Machine-learning estimates, not calculations

Calculations on Nb2C(100) [Pnma] on TiSe2(0001) [P-3m1] with ML-estimated r2SCAN+rVV10 yield an ideal work of separation (W_sep) of 2.2 J/m².